Estimated by a model fitted to DFT

Crystal, Space group, Case, Theory, Result
hexagonal La2O3, -, carbon–yttrium defect pair (CO–YLa), ML-HSE06 hybrid DFT, E_bind for C(O)•••••• + Y(La)× ⇌ (C(O)–Y(La))•••••• (positive = bound) 0.58 eV
HfO2, Pca21, Se on O's site next to Ta on Hf's site, ML-HSE06 hybrid DFT, E_bind for EF = Ev + Eg/2 (positive = bound) 0.4 eV
cubic GaAs, -, cobalt–fluorine defect pair (Co(i)–F(i)), surrogate HSE06 hybrid DFT, E_bind for Co(i)• + F(i)′ ⇌ (Co(i)–F(i))× (positive = bound) 0.55 eV
CaF2, Fm-3m, manganese–yttrium defect pair (MnCa–YCa), ML-estimated HSE06 hybrid DFT, E_bind for neutral defects (positive = bound) 2.44 eV
h-BN, -, aluminum–calcium defect pair (AlB–CaB), ML-HSE06 hybrid DFT, E_bind for neutral defects (positive = bound) 0.72 eV
cubic Y2O3, Ia-3, lithium–hydrogen defect pair (Li(Y)–H(i)), ML-estimated HSE06 hybrid DFT, E_bind for Li(Y)′ + H(i)• ⇌ (Li(Y)–H(i))× (positive = bound) 1.01 eV
diamond (C), -, fluorine–oxygen defect pair (FC–OC), ML-estimated HSE06 hybrid DFT, E_bind for F(C)• + O(C)× ⇌ (F(C)–O(C))• (positive = bound) 5.77 eV
HfSiO4, I41/amd, potassium–vacancy defect pair (KSi–VHf), ML-estimated HSE06 hybrid DFT, E_bind for neutral defects (positive = bound) 4.46 eV
diamond-cubic Ge, Fd-3m, carbon–nitrogen defect pair (C(Ge)–N(i)), ML-HSE06 hybrid DFT, "E_bind for p-type limit, EF = Ev (positive = bound) 0.94 eV"
monoclinic ZrO2, -, selenium–titanium defect pair (SeO–TiZr), ML-HSE06 hybrid DFT, E_bind for Se(O)•••• + Ti(Zr)•• ⇌ (Se(O)–Ti(Zr))•••••• (positive = bound) 1.16 eV
cubic In2O3, -, magnesium–phosphorus defect pair (MgIn–PO), ML-HSE06 hybrid DFT, E_bind for Mg(In)′ + P(O)••• ⇌ (Mg(In)–P(O))•• (positive = bound) 2.12 eV
zincite (ZnO), -, pair made of barium replacing zinc and a vanadium interstitial, estimated HSE06 hybrid DFT, E_bind for Ba(Zn)× + vanadium(i)• ⇌ (Ba(Zn)–vanadium(i))• (positive = bound) 0.11 eV
4H-SiC, P63mc, F on Si's site next to interstitial F, estimated HSE06 hybrid DFT, E_bind for F(Si)•• + F(i)′ ⇌ (F(Si)–F(i))• (positive = bound) 3.81 eV
alpha-quartz SiO2, P3221, Cd on Si's site next to interstitial H, ML-HSE06 hybrid DFT, E_bind for neutral defects (positive = bound) 6.17 eV
zinc-blende Si0.5Ge0.5, F-43m, "vacancy–sodium defect pair (V(Si)–Na(i)), long-range-ordered alloy", ML-estimated HSE06 hybrid DFT, E_bind for V(Si)′ + Na(i)• ⇌ (V(Si)–Na(i))× (positive = bound) 0.77 eV
diamond cubic Si, Fd-3m, silver–boron defect pair (AgSi–BSi), ML-predicted HSE06 hybrid DFT, E_bind for Ag(Si)• + B(Si)′ + h⁺ ⇌ (Ag(Si)–B(Si))• (positive = bound) 0.73 eV
sinoite (Si2N2O), -, silver–oxygen defect pair (AgSi–ON), surrogate HSE06 hybrid DFT, "E_bind for p-type limit, EF = Ev (positive = bound) 1.04 eV"
cubic BAs, -, nitrogen–vacancy defect pair (NAs–VB), estimated HSE06 hybrid DFT, "E_bind for n-type limit, EF = Ec (positive = bound) 0.93 eV"
monoclinic Ga2O3, -, chlorine–sodium defect pair (ClO–NaGa), ML-predicted HSE06 hybrid DFT, E_bind for Cl(O)• + Na(Ga)× ⇌ (Cl(O)–Na(Ga))• (positive = bound) 0.82 eV
alpha-Al2O3, R-3c, calcium–zinc defect pair (CaAl–ZnAl), surrogate HSE06 hybrid DFT, E_bind for neutral defects (positive = bound) 0.58 eV
β-Si3N4, P63/m, interstitial Cr next to interstitial H, surrogate HSE06 hybrid DFT, E_bind for EF = Ev + Eg/2 (positive = bound) 0.98 eV
wurtzite GaN, -, chlorine–gallium defect pair (Cl(i)–Ga(i)), estimated HSE06 hybrid DFT, E_bind for Cl(i)′ + Ga(i)• ⇌ (Cl(i)–Ga(i))× (positive = bound) 1.29 eV
rhombohedral LaAlO3, -, phosphorus–vacancy defect pair (PO–VLa), estimated HSE06 hybrid DFT, "E_bind for p-type limit, EF = Ev (positive = bound) 3.81 eV"
molybdenite (MoS2), P63/mmc, vacancy–beryllium defect pair (V(Mo)–Be(i)), ML-estimated HSE06 hybrid DFT, E_bind for neutral defects (positive = bound) 3.89 eV
zinc-blende ZnSe, F-43m, F on Se's site next to Ti on Zn's site, surrogate HSE06 hybrid DFT, E_bind for EF = Ev + Eg/2 (positive = bound) 0.18 eV
argutite (GeO2), -, zirconium–sodium defect pair (Zr(Ge)–Na(i)), ML-HSE06 hybrid DFT, E_bind for EF = Ev + Eg/2 (positive = bound) 0.11 eV
cubic Sc2O3, -, scandium divacancy (VSc–VSc), ML-HSE06 hybrid DFT, E_bind for V(Sc)′′′ + V(Sc)′′′ ⇌ (V(Sc)–V(Sc))′′′′′′ (positive = bound) -1.78 eV
wurtzite AlN, -, titanium–manganese defect pair (Ti(Al)–Mn(i)), ML-HSE06 hybrid DFT, "E_bind for n-type limit, EF = Ec (positive = bound) 0.99 eV"